At the ML-r²SCAN, from the Fermi surface level, the yttrium zirconium phosphide Y$_2$Zr$_2$P$_3$ (space group #12) shows an average plasma frequency ω$_p$ of 2.44 eV. At the ML-DFT-r2SCAN level, La$_2$NiGa$_8$ intermetallic (space group #123) shows a formation enthalpy of -0.46 eV per atom. According to ML-r²SCAN+rVV10, the magnesium cadmium strontium selenide MgCd$_2$SrSe$_4$ (space group #4) has an isotopically pure average lattice thermal conductivity at room temperature (r2SCAN, BTE) of 1.04 W m-1 K-1. According to ML-r²SCAN+rVV10, Cmcm ZrGe2(010) on Fd-3m TiW(110) [bcc (110)] (remark: this method failed a lab check) has an interfacial work of separation of 4.29 J/m². According to ML-r²SCAN with HSE06's shift, melt-quenched amorphous Si$_{0.45}$Y$_{0.41}$B$_{0.14}$O$_x$N$_y$ (N/(N+O) = 0.2) (remark: a learned potential made the glass; this method failed a lab check) has a predicted E$_g$ (Tauc) of 5.05 eV. At the ML-r²SCAN+rVV10 level, the cesium potassium lithium chloride CsK$_2$LiCl$_4$ (space group #63) shows a hole mass of 5.2 m_e. According to ML-HSE06 + SOC, In0.125Ga0.875Sb/In0.25Al0.75As on InP(001) (remark: this method failed a lab check) has a conduction band offset of In$_{0.25}$Al$_{0.75}$As with respect to In$_{0.125}$Ga$_{0.875}$Sb of 0.01 eV. According to ML-DFT-r2SCAN, the strontium iridium rhodium oxide Sr$_3$IrRh$_3$O$_7$ (space group #72) has an unscreened plasma frequency of 2.65 eV. At the ML-r²SCAN+rVV10 level, the interface between AgMg (110) and Ta-terminated tantalum nitride (10$\bar{1}$1) (tungsten carbide type) (remark: this method failed a lab check) shows an interfacial work of separation of 2.68 J/m². At the ML model of a dielectric-dependent hybrid + SOC level, the strontium stannate–sodium antimonate heterointerface, pseudomorphic on NdScO$_3$(001) (remark: this method failed a lab check) shows a conduction band offset of NaSbO$_3$ with respect to SrSnO$_3$ of -1.55 eV. According to ML-DFT-HSE06, Al2Bi3Sb3O12 (space group Cmc21) has an ε$_{inf}$ of 4.78. At the ML-DFT-r2SCAN level, a (10$\bar{1}$)-oriented surface of terbium palladium sulfide Tb$_6$PdS$_5$ (space group #12) shows a workfunction of 2.76 eV. According to ML-DFT-r2SCAN, AcRh$_3$ intermetallic (space group #221) has a formation enthalpy of -0.29 eV per atom. According to an ML model of the study of a defect (r²SCAN, against HSE06's band edges), gold at an interstitial site (Au$_{i}$) in indium gadolinium oxide In$_3$GdO$_6$ (space group #148) (remark: further charges may be stable) has a defect formation enthalpy at mid-gap E$_F$ under the growth conditions most favourable to the defect of 3.09 eV. According to ML-DFT-r2SCAN, a (100)-oriented surface of strontium aluminum oxide SrAl$_2$O$_4$ (space group #62) has a valence band maximum below the vacuum level of 3.31 eV. At the ML-DFT-r2SCAN level, the titanium boride Ti$_2$B (space group #225) shows a B$_0$ of 150 GPa.